{"compound": "SrBa2F6", "space_group": "I4/mmm", "method": "ML-r2SCAN+U and HSE06", "refractive index": 1.48}
{"compound": "K4InF7", "space_group": "P21/m", "method": "ML-HSE", "refractive index": 1.38}
{"compound": "potassium oxide (K2O)", "space_group": "Fm-3m", "method": "ML-r2SCAN, of the electrons alone, at long wavelengths", "refractive index": 1.7}
{"compound": "Sr4La3Nb2Zn2SbO18", "space_group": "Cc", "method": "ML-HSE", "refractive index": 2.0}
{"compound": "CsRb3As2S6", "space_group": "Cc", "method": "ML-HSE", "refractive index": 1.9}
{"compound": "Sc2ZnSe4", "space_group": "Cmme", "method": "ML-r2SCAN and r2SCAN+rVV10", "refractive index": 2.8}
{"compound": "MgZn4Se5", "space_group": "P3m1", "method": "ML-r²SCAN", "refractive index": 2.4}
{"compound": "V8RaI16", "space_group": "P-1", "method": "ML-PBEsol+U", "refractive index": 2.3}
{"compound": "InTlAl2S6", "space_group": "C2/c", "method": "ML-HSE", "refractive index": 2.5}
{"compound": "Sr5Ti3B10Ir2O30", "space_group": "R-3", "method": "ML-r2SCANh, of the electrons alone, at long wavelengths", "refractive index": 1.9}
{"compound": "dicalcium silicate (Ca2SiO4)", "space_group": "Pnma", "method": "ML-PBE0, of the electrons alone, at long wavelengths", "refractive index": 1.64}
{"compound": "BaHo2S4", "space_group": "Pnma", "method": "ML-HSE", "refractive index": 2.3}
{"compound": "FeCr3HfF21", "space_group": "C2/c", "method": "ML-HSE", "refractive index": 1.63}
{"compound": "rubidium uranate (Rb2UO4)", "space_group": "I4/mmm", "method": "ML-HSE", "refractive index": 1.8}
{"compound": "In2NiGeO6", "space_group": "P-3c1", "method": "ML-r²SCAN", "refractive index": 2.1}
{"compound": "Mg5Sr5C2S8O4", "space_group": "Cc", "method": "ML-r²SCAN", "refractive index": 2.0}
{"compound": "Au9Ir3Ho3GdO24", "space_group": "C2/m", "method": "ML-r²SCAN", "refractive index": 2.8}
{"compound": "Zn2MgSe3", "space_group": "Cmc21", "method": "ML-HSEsol, of the electrons alone, at long wavelengths", "refractive index": 2.3}
{"compound": "AcOCl", "space_group": "P4/nmm", "method": "ML-PBEsol+U", "refractive index": 2.0}
{"compound": "BaPdSeO6", "space_group": "P312", "method": "ML-HSE", "refractive index": 2.1}
{"compound": "Fe2Ba3O6", "space_group": "I4/mmm", "method": "ML-r2SCAN+U and HSE06", "refractive index": 2.1}
{"compound": "CaMoO4", "space_group": "Cmcm", "method": "ML-r²SCAN", "refractive index": 1.8}
{"compound": "Al2SeS4", "space_group": "I4/m", "method": "ML-r²SCAN", "refractive index": 2.5}
{"compound": "LuFeAs2O8", "space_group": "Immm", "method": "ML-HSE", "refractive index": 1.9}